{"formula": "Sn(101) contact to monolayer PbI₂", "xc": "ML-r²SCAN+rVV10 with HSE06 band edges", "remark": "this method failed a lab check", "electron barrier [eV]": -0.1}